Machine-learning estimates, not calculations

Compound; Space group; Case; Method; Result
diamond cubic Si; -; Se_Si-Li_i pair; ML-predicted HSE06; complex binding energy with E_F at the valence band's top -0.77 eV
HfO2; Pca21; Al on Hf's site next to Sn on Hf's site; ML-predicted HSE06; binding energy of the +2 complex 0.33 eV